Machine-learning estimates, not calculations

Task: estimate the estimated HSE06 result for interstitial Be next to interstitial Be in quartz-type GeO2.
Answer: binding energy (positive if they attract) (Be_i(0) + Be_i(0) → Be_i–Be_i(0)) 0.78 eV

Task: estimate the estimated HSE06 result for the B_Si-K_C complex in 4H-SiC.
Answer: binding energy (positive if they attract) (B_Si(-1) + K_C(0) → B_Si–K_C(-1)) 2.07 eV

Q: What does surrogate HSE06 give for the nearest-neighbour pair of a single N interstitial and Sc on the Mg sublattice in rock-salt MgO?
A: The association energy for Sc_Mg(0) + N_i(-1) → Sc_Mg–N_i(-1) is 0.7 eV.

Task: estimate the ML-predicted HSE06 result for substitutional Li on the Si site with a single N vacancy as its nearest neighbour in β-Si3N4.
Answer: binding energy (positive if they attract) (Li_Si(-3) + v_N(-1) → Li_Si–v_N(-4)) -0.5 eV

Task: estimate the ML-predicted HSE06 result for the C_i defect in the first coordination shell of Y at a site normally held by Ga in zinc-blende GaSb.
Answer: charge-conserving binding energy for Y_Ga(0) + C_i(+2) → Y_Ga–C_i(+2) 0.36 eV

Q: What does ML-predicted HSE06 give for Zn on Cd's site next to interstitial Co in zinc-blende CdTe?
A: The reaction energy gain for Zn_Cd(0) + Co_i(+2) → Zn_Cd–Co_i(+2) is 0.1 eV.

Task: estimate the ML-estimated HSE06 result for the 1NN complex of an extra Li atom between lattice sites with interstitial H in cubic BN.
Answer: binding energy (positive if they attract) (Fermi level at mid-gap) -0.01 eV

Task: estimate the ML-predicted HSE06 result for a complex of N at an interstitial site and one La atom in place of a host Hf atom at nearest-neighbour separation in HfZrO4 in Pc (an ordered alloy).
Answer: neutral complex dissociation energy 2.34 eV